ML estimates for real and hypothetical materials (not calculations).

crystal	space group	case	functional	result
monoclinic KC4N5	P21/c, no. 14	-	ML-r2SCAN meta-GGA	hole eff. mass 16.4 m₀
Rb3LaTa2O8	P-3m1	-	ML-r2SCAN meta-GGA	hole eff. mass 6.5 m₀
tetragonal Sr2SbF	P42/mcm, no. 132	-	ML-r2SCAN meta-GGA	hole eff. mass 0.44 m₀
orthorhombic Be4In2SiPb2S13	Imm2, no. 44	-	ML-r2SCAN meta-GGA	hole eff. mass 1.23 m₀
tetragonal Pb2KBr5	I4/mcm, no. 140	carriers: holes	ML-HSE06 with spin-orbit coupling where it matters, averaged at 300 K	average hole effective mass (HSE06) 1.85 m₀
RaSiO2(OH)2	Cc	-	ML-r2SCAN meta-GGA	hole eff. mass 6.0 m₀
triclinic As13H9NO6	P-1, no. 2	-	ML-r²SCAN+rVV10	hole eff. mass 3.7 m₀
monoclinic InY3Gd6O15	P21/c, no. 14	-	ML-r²SCAN+U	hole eff. mass 3.9 m₀
orthorhombic Pb2H3Cl3	Pnma, no. 62	-	ML-r²SCAN+rVV10	hole eff. mass 1.22 m₀
triclinic LaP5O14	P1, no. 1	-	ML-r2SCAN meta-GGA	hole eff. mass 17.6 m₀
triclinic Mo3Mn2Ta6F42	P-1, no. 2	-	ML-r²SCAN+U+rVV10	hole eff. mass 33 m₀
monoclinic Tb2BrClO2	P21/c, no. 14	-	ML-r²SCAN, averaged at 300 K, over all directions	direction-averaged hole mass 2.09 m₀
rhombohedral TlAgS	R-3m, no. 166	-	ML-HSE06 with spin-orbit coupling where it matters, averaged at 300 K, over all directions	average hole effective mass (HSE06) 0.49 m₀
tetragonal SnH11C16BrO6	P4, no. 75	-	ML-r²SCAN+rVV10	hole eff. mass 6.1 m₀
K4NbOs2Cl11O2	R-3	-	ML-r²SCAN+rVV10	hole eff. mass 5.2 m₀
orthorhombic Nb2NaKO6	Pbcm, no. 57	-	ML-r2SCAN meta-GGA	hole eff. mass 3.15 m₀